bilayer Sr2CuO2Cl2
functional: ML-r²SCAN+rVV10
remark: this method failed a lab check
work of separation W_sep: 0.332 J m⁻²